Surrogate-model predictions

With estimated r2SCAN+rVV10, we obtain for fcc Pt(111) grown on cubic Mg2Sn(110) (remark: this method failed a lab check: work of separation) a work of separation W_sep of 2.97 J m⁻².

With estimated r2SCAN+rVV10, we obtain for tetragonal MnPd(110) grown on CsCl-type PrHg(110) a work of separation W_sep of 2.39 J m⁻².

Calculations on cubic LaRu2(110) grown on marcasite-type NiSb2(010) with estimated r2SCAN+rVV10 yield a work of separation W_sep of 2.77 J m⁻².

Calculations on tetragonal CuGaSe2(110) grown on cubic LuNiSb(110) with estimated r2SCAN+rVV10 yield a work of separation W_sep of 1.42 J m⁻².

Calculations on P-6m2 NbN(10-11) on C2/c Bi2Se3O10(110) with estimated r2SCAN+rVV10 (remark: this method failed a lab check: work of separation) yield a work of separation W_sep of 4.14 J m⁻².

With estimated r2SCAN+rVV10, we obtain for hexagonal Pt2Ge(10-10) grown on cubic CaO(100) (remark: this method failed a lab check: work of separation) a work of separation W_sep of 1.13 J m⁻².

With estimated r2SCAN+rVV10, we obtain for Fm-3m NaF(100) on F-43m ZrCoBi(100) a work of separation W_sep of 0.55 J m⁻².

With estimated r2SCAN+rVV10, we obtain for trigonal MgAl2C2(10-11) grown on orthorhombic SrCaSn(001) a work of separation W_sep of 0.93 J m⁻².

With estimated r2SCAN+rVV10, we obtain for γ′-Cu3Al(100) grown on 4H SiC(10-10) (remark: this method failed a lab check: work of separation) a work of separation W_sep of 2.76 J m⁻².

Calculations on tetragonal Pt3Ge(112) grown on L12 NbIr3(100) with estimated r2SCAN+rVV10 yield a work of separation W_sep of 4.53 J m⁻².

Calculations on hcp Tl(10-11) grown on orthorhombic HfGeTe4(010) with estimated r2SCAN+rVV10 (remark: this method failed a lab check: work of separation) yield a work of separation W_sep of 0.54 J m⁻².

With estimated r2SCAN+rVV10, we obtain for Fm-3m Pt(110) on Pnma K2SO4(100) (remark: this method failed a lab check: work of separation) a work of separation W_sep of 0.34 J m⁻².

With estimated r2SCAN+rVV10, we obtain for rhombohedral CaSnF6(01-12) grown on rhombohedral InF3(01-12) a work of separation W_sep of 1.4 J m⁻².

With estimated r2SCAN+rVV10, we obtain for rhombohedral KLaTe2(10-14) grown on orthorhombic Ag3PS4(100) a work of separation W_sep of 0.59 J m⁻².

With estimated r2SCAN+rVV10, we obtain for Fm-3m Ir(111) on Pnma YScO3(110) (remark: this method failed a lab check: work of separation) a work of separation W_sep of 1.59 J m⁻².

With estimated r2SCAN+rVV10, we obtain for Cu(001)/PtSi(011) (remark: this method has passed no lab check, and failed one on pairs that react) a work of separation W_sep of 2.88 J m⁻².

With estimated r2SCAN+rVV10, we obtain for Fe(110) on Ga2O3(100) (β-gallia structure) (remark: this method failed a lab check: a work of adhesion's change between two substrates) a work of separation W_sep of 1.39 J m⁻².

With estimated r2SCAN+rVV10, we obtain for monoclinic Co2Al9(001) grown on defect chalcopyrite ZnIn2Te4(100) (remark: this method failed a lab check: work of separation) a work of separation W_sep of 1.01 J m⁻².

Calculations on hexagonal MoSe2(0001) grown on hexagonal perovskite Ba5Nb4O15(0001) with estimated r2SCAN+rVV10 yield a work of separation W_sep of 0.39 J m⁻².

Calculations on orthorhombic Sr2PdO3(001) grown on hexagonal CaIn2P2(10-10) with estimated r2SCAN+rVV10 yield a work of separation W_sep of 0.76 J m⁻².

Calculations on α-Al(111) grown on orthorhombic V2C(010) with estimated r2SCAN+rVV10 yield a work of separation W_sep of 3.51 J m⁻².

Calculations on R-3m CdCl2(0001) on Pnnm RuSb2(010) with estimated r2SCAN+rVV10 yield a work of separation W_sep of 0.26 J m⁻².

With estimated r2SCAN+rVV10, we obtain for hexagonal Ti2InN(0001) grown on tetragonal TiGa3(001) a work of separation W_sep of 4.27 J m⁻².

Calculations on rhombohedral NaNO3(10-14) grown on tetragonal Ba4Sb2O(001) with estimated r2SCAN+rVV10 yield a work of separation W_sep of 0.48 J m⁻².